# ML estimates for materials that may not exist (not calculations)

When non-crystalline (HfO<sub>2</sub>)<sub>0.494</sub>(In<sub>2</sub>O<sub>3</sub>)<sub>0.176</sub>(ZnO)<sub>0.329</sub> is calculated with ML-r²SCAN (remark: a learned potential made the glass), the static dielectric constant is 17.3.

When amorphous Ti56Pb21Nb15Al8 oxide is calculated with ML-r²SCAN (remark: a learned potential made the glass), the static dielectric constant is 26.5.

When amorphous In46Ga38Nb16 oxide is calculated with ML-r²SCAN (remark: a learned potential made the glass), the static dielectric constant is 15.7.

We ran ML-r²SCAN on non-crystalline Al<sub>0.91</sub>Y<sub>0.09</sub>O<sub>0.52</sub>N<sub>0.66</sub> (remark: a learned potential made the glass) and found that its static dielectric constant is 10.7.

When amorphous Si36B33Zr31 oxynitride with 42% N is calculated with ML-r²SCAN (remark: a learned potential made the glass), the static dielectric constant is 10.9.

We ran ML-r²SCAN on amorphous C38Hf36Si21La5 oxide (remark: a learned potential made the glass) and found that its static dielectric constant is 9.0.

We ran ML-r²SCAN on non-crystalline (HfO<sub>2</sub>)<sub>0.718</sub>(B<sub>2</sub>O<sub>3</sub>)<sub>0.141</sub>(La<sub>2</sub>O<sub>3</sub>)<sub>0.141</sub> (remark: a learned potential made the glass) and found that its static dielectric constant is 17.4.

We ran ML-r²SCAN on non-crystalline (In<sub>2</sub>O<sub>3</sub>)<sub>0.429</sub>(SnO<sub>2</sub>)<sub>0.243</sub>(ZnO)<sub>0.214</sub>(ZrO<sub>2</sub>)<sub>0.114</sub> (remark: a learned potential made the glass) and found that its static dielectric constant is 16.4.

We ran ML-r²SCAN on non-crystalline GeO<sub>2</sub>–ZrO<sub>2</sub>–TiO<sub>2</sub> (67 mol% GeO<sub>2</sub>, 18 mol% ZrO<sub>2</sub>, 15 mol% TiO<sub>2</sub>) (remark: a learned potential made the glass) and found that its static dielectric constant is 9.5.

When non-crystalline (HfO<sub>2</sub>)<sub>0.684</sub>(GeO<sub>2</sub>)<sub>0.263</sub>(Nb<sub>2</sub>O<sub>5</sub>)<sub>0.053</sub> is calculated with ML-r²SCAN (remark: a learned potential made the glass), the static dielectric constant is 15.9.

When amorphous Zr55Hf45 oxynitride with 15% N is calculated with ML-r²SCAN (remark: a learned potential made the glass), the static dielectric constant is 23.9.

We ran ML-r²SCAN on non-crystalline Te<sub>40</sub>Si<sub>30</sub>Se<sub>30</sub> (remark: a learned potential made the glass) and found that its static dielectric constant is 8.4.